Calculated results with some random noise added

The complex formed by an O atom occupying a Se lattice site and a Nb atom occupying a W lattice site in 2H-tungsten diselenide was studied in approximate HSE06, where its pairing energy for p-type limit, E<sub>F</sub> = E<sub>v</sub> (> 0 is attractive) equals 0.46 eV.
Within approximate HSE06, Be on Ga's site next to a vacancy of In in CuAu-I ordered InGaAs2 (P-4m2) (an ordered alloy) (remark: Be_Ga–v_In can rearrange into a lower defect; v_In can rearrange into a lower defect) is found to have a pairing energy for (Be<sub>Ga</sub>–V<sub>In</sub>)<sup>2-</sup> formed from Be<sub>Ga</sub><sup>-</sup> + V<sub>In</sub><sup>-</sup> (> 0 is attractive) of 0.26 eV.
Within approximate HSE06, C on O's site next to C on O's site in monoclinic HfO2 (P21/c) (remark: a level of C_O–C_O may be missing) is found to have a pairing energy for (C<sub>O</sub>–C<sub>O</sub>)<sup>2-</sup> formed from C<sub>O</sub><sup>-</sup> + C<sub>O</sub><sup>-</sup> (> 0 is attractive) of 2.32 eV.
Within approximate HSE06, the complex formed by H at an interstitial site and an Au substitutional in silicon (Si) is found to have a pairing energy for (Au<sub>Si</sub>–H<sub>i</sub>)<sup>0</sup> formed from Au<sub>Si</sub><sup>-</sup> + H<sub>i</sub><sup>+</sup> (> 0 is attractive) of 1.27 eV.
Within approximate HSE06, Ga on Si's site next to P on Si's site in α-quartz SiO2 (P3221) (remark: the host may rearrange around Ga_Si–P_Si(-2)) is found to have a pairing energy for (Ga<sub>Si</sub>–P<sub>Si</sub>)<sup>2-</sup> formed from Ga<sub>Si</sub><sup>-</sup> + P<sub>Si</sub><sup>-</sup> (> 0 is attractive) of -0.44 eV.
Within approximate HSE06, a vacancy of Zn next to interstitial H in wurtzite ZnO (P63mc) is found to have a pairing energy for (V<sub>Zn</sub>–H<sub>i</sub>)<sup>+</sup> formed from V<sub>Zn</sub><sup>0</sup> + H<sub>i</sub><sup>+</sup> (> 0 is attractive) of 1.51 eV.
Within approximate HSE06, the complex formed by a Si atom occupying a Zr lattice site and a Mg atom occupying a Zr lattice site in monoclinic zirconium dioxide (P2<sub>1</sub>/c) is found to have a pairing energy for E<sub>F</sub> = E<sub>v</sub> + E<sub>g</sub>/2 (> 0 is attractive) of 0.42 eV.
Within approximate HSE06, the complex formed by an O atom occupying a P lattice site and a N atom occupying a P lattice site in indium(III) phosphide (InP) is found to have a pairing energy for neutral defects (> 0 is attractive) of -0.2 eV.
Within approximate HSE06, the complex formed by a S atom occupying a P lattice site and an O atom occupying a P lattice site in gallium(III) phosphide (GaP) (remark: the host may rearrange around O_P–S_P(0)) is found to have a pairing energy for neutral defects (> 0 is attractive) of 2.14 eV.
The complex formed by F at an interstitial site and F at an interstitial site in cubic indium(III) oxide was studied in approximate HSE06 (remark: F_i–F_i can rearrange into a lower defect; F_i can rearrange into a lower defect), where its pairing energy for (F<sub>i</sub>–F<sub>i</sub>)<sup>2-</sup> formed from F<sub>i</sub><sup>-</sup> + F<sub>i</sub><sup>-</sup> (> 0 is attractive) equals 0.04 eV.
An oxygen–copper divacancy in cuprite copper(I) oxide was studied in approximate HSE06 (remark: the host may rearrange around v_Cu(0)), where its pairing energy for (V<sub>Cu</sub>–V<sub>O</sub>)<sup>0</sup> formed from V<sub>Cu</sub><sup>0</sup> + V<sub>O</sub><sup>0</sup> (> 0 is attractive) equals -0.18 eV.
Within approximate HSE06, the complex formed by a P atom occupying a Si lattice site and a B atom occupying a Si lattice site in 4H-silicon carbide (P6<sub>3</sub>mc) is found to have a pairing energy for p-type limit, E<sub>F</sub> = E<sub>v</sub> (> 0 is attractive) of 0.5 eV.
Within approximate HSE06, the complex formed by a N atom occupying an O lattice site and a N atom occupying an O lattice site in rutile stannic oxide (P4<sub>2</sub>/mnm) is found to have a pairing energy for (N<sub>O</sub>–N<sub>O</sub>)<sup>3+</sup> formed from N<sub>O</sub><sup>0</sup> + N<sub>O</sub><sup>3+</sup> (> 0 is attractive) of 3.09 eV.
Within approximate HSE06, the complex formed by a N atom occupying an O lattice site and an Al atom occupying a Mg lattice site in magnesia (MgO) is found to have a pairing energy for neutral defects (> 0 is attractive) of 4.65 eV.
The complex formed by Li at an interstitial site and a Be atom occupying a Ga lattice site in gallium(III) arsenide (GaAs) was studied in approximate HSE06, where its pairing energy for E<sub>F</sub> = E<sub>v</sub> + E<sub>g</sub>/2 (> 0 is attractive) equals 0.33 eV.
The complex formed by a S atom occupying a N lattice site and a C atom occupying a N lattice site in gallium(III) nitride (GaN) was studied in approximate HSE06, where its pairing energy for (C<sub>N</sub>–S<sub>N</sub>)<sup>0</sup> formed from C<sub>N</sub><sup>-</sup> + S<sub>N</sub><sup>+</sup> (> 0 is attractive) equals 0.67 eV.
Si on Al's site next to Te on As's site in zinc-blende AlAs (F-43m) was studied in approximate HSE06, where its pairing energy for neutral defects (> 0 is attractive) equals 1.21 eV.
Within approximate HSE06, the complex formed by an O atom occupying a N lattice site and an Al atom occupying a B lattice site in hexagonal boron nitride is found to have a pairing energy for neutral defects (> 0 is attractive) of 2.11 eV.
Within approximate HSE06, C on O's site next to F on O's site in β-Ga2O3 (C2/m) (remark: C_O–F_O(+6) may not be converged; C_O(+5) may not be converged) is found to have a pairing energy for (C<sub>O</sub>–F<sub>O</sub>)<sup>6+</sup> formed from C<sub>O</sub><sup>5+</sup> + F<sub>O</sub><sup>+</sup> (> 0 is attractive) of -1.26 eV.
The complex formed by H at an interstitial site and an Al atom occupying a Si lattice site in hafnium orthosilicate (HfSiO<sub>4</sub>) (I4<sub>1</sub>/amd) was studied in approximate HSE06, where its pairing energy for (Al<sub>Si</sub>–H<sub>i</sub>)<sup>0</sup> formed from Al<sub>Si</sub><sup>-</sup> + H<sub>i</sub><sup>+</sup> (> 0 is attractive) equals 0.54 eV.
Within approximate HSE06, the complex formed by a Ti atom occupying a Hf lattice site and a F atom occupying an O lattice site in ordered Hf<sub>0.5</sub>Zr<sub>0.5</sub>O<sub>2</sub> (Pc) (long-range-ordered alloy) is found to have a pairing energy for neutral defects (> 0 is attractive) of 2.01 eV.
The complex formed by an Y atom occupying a Sn lattice site and a F atom occupying an O lattice site in α-stannous oxide was studied in approximate HSE06 (remark: F_O–Y_Sn(+2) has rearranged away from the named sites), where its pairing energy for E<sub>F</sub> = E<sub>v</sub> + E<sub>g</sub>/2 (> 0 is attractive) equals 0.46 eV.
Si on Al's site next to Zr on Al's site in wurtzite AlN (P63mc) was studied in approximate HSE06, where its pairing energy for (Si<sub>Al</sub>–Zr<sub>Al</sub>)<sup>+</sup> formed from Si<sub>Al</sub><sup>+</sup> + Zr<sub>Al</sub><sup>0</sup> (> 0 is attractive) equals 0.49 eV.
The complex formed by a Te-site vacancy and a Ga atom occupying a Cd lattice site in cadmium telluride (CdTe) was studied in approximate HSE06, where its pairing energy for (Ga<sub>Cd</sub>–V<sub>Te</sub>)<sup>+</sup> formed from Ga<sub>Cd</sub><sup>+</sup> + V<sub>Te</sub><sup>0</sup> (> 0 is attractive) equals 0.42 eV.
Within approximate HSE06, the complex formed by a Sb atom occupying a Si lattice site and a Ga atom occupying a Si lattice site in zinc-blende Si<sub>0.5</sub>Ge<sub>0.5</sub> (long-range-ordered alloy) is found to have a pairing energy for neutral defects (> 0 is attractive) of 1.13 eV.
Al on Ga's site next to a vacancy of Zn in InGaZnO4 (P2/m) (an ordered alloy) was studied in approximate HSE06 (remark: the host may rearrange around Al_Ga–v_Zn(+1); a lower state of Al_Ga–v_Zn(+1) may be missing; Al_Ga–v_Zn can rearrange into a lower defect; the host may rearrange around v_Zn(+1); a lower state of v_Zn(+1) may be missing), where its pairing energy for (Al<sub>Ga</sub>–V<sub>Zn</sub>)<sup>+</sup> formed from Al<sub>Ga</sub><sup>0</sup> + V<sub>Zn</sub><sup>+</sup> (> 0 is attractive) equals -0.03 eV.
Within approximate HSE06, the complex formed by H at an interstitial site and a Te-site vacancy in zinc telluride (ZnTe) (remark: v_Te–H_i can rearrange into a lower defect; v_Te can rearrange into a lower defect) is found to have a pairing energy for (V<sub>Te</sub>–H<sub>i</sub>)<sup>+</sup> formed from V<sub>Te</sub><sup>0</sup> + H<sub>i</sub><sup>+</sup> (> 0 is attractive) of 1.8 eV.